Machine-learning estimates, not calculations

According to ML-estimated r2SCAN, interstitially diffusing Si, q = 0 in ZrO2 (tetragonal) has a hopping barrier for long-range diffusion of 1.34 eV.

At the ML-estimated r2SCAN level, interstitially diffusing Zn [0] in zircon, ZrSiO4 shows a long-range migration barrier of 0.34 eV.

According to ML-predicted HSE06, Ta migration by the interstitial mechanism in YF3 (Pnma) (orthorhombic, charge +5) has a migration barrier of 2.38 eV.

At the surrogate r2SCAN level, migration of interstitial H in TiO2 (I41/amd) (anatase, charge -1) shows a hopping barrier for long-range diffusion of 0.76 eV.

According to ML-HSE06, mobile interstitial Hf with charge +3 in CdTe (zinc-blende) has a migration barrier of 1.3 eV.

At the estimated r2SCAN level, the +2 state of diffusing Nb interstitials in ZnTe (zinc-blende) shows a migration energy of 1.48 eV.

According to ML-r2SCAN, interstitial P atoms in charge state +1 in ZnSe (F-43m) (zinc-blende) has a migration energy of 0.72 eV.

At the estimated r2SCAN level, the Li_C–V_C complex carrying total charge -2 in SiC (P63mc) (4H) shows a rate-limiting migration barrier of 3.93 eV.

At the ML-predicted r2SCAN level, Ag(i)(0) in LaAlO3 (rhombohedral) shows a kinetic barrier to long-range diffusion of 1.08 eV.

According to ML-estimated HSE06, Sr on interstitial sites in charge state +2 in Y3Al5O12 (garnet) has a migration energy of 0.94 eV.

At the ML-estimated r2SCAN level, the +2 state of the Se_N–V_N complex in Si3N4 (P63/m) (β-phase) shows a migration barrier of 5.11 eV.

At the ML-r2SCAN level, Cu(Si) diffusing via V(Si) in CoSi2 (fluorite-type) shows a migration barrier of 1.68 eV.

According to estimated r2SCAN, Ba(C) diffusing via V(C) with charge -4 in C (Fd-3m) (diamond-cubic) has a migration barrier of 8.15 eV.

At the ML-r2SCAN level, the +2 state of Pd interstitial in Ga2O3 (C2/m) (β-phase) shows a long-range migration barrier of 0.84 eV.

At the ML-r2SCAN level, interstitial Ru atoms [+1] in MoS2 (bulk 2H) shows a diffusion barrier of 1.14 eV.

According to surrogate r2SCAN, Lu(Si) diffusing via V(Si) with charge +1 in Si (Fd-3m) (diamond-cubic) has a migration barrier of 2.31 eV.